Surrogate-model predictions

| Compound | Space group | System | Theory | Remark | Result |
|---|---|---|---|---|---|
| monoclinic HfO2 | P21/c | P on O's site next to Y on Hf's site | estimated HSE06 | shallow levels aren't counted | transition level ε(0/2−) measured from the VBM 2.81 eV |
| wurtzite AlN | P63mc | As on N's site next to C on Al's site | ML-predicted HSE06 | shallow levels aren't counted | transition level ε(+/0) measured from the VBM 3.81 eV |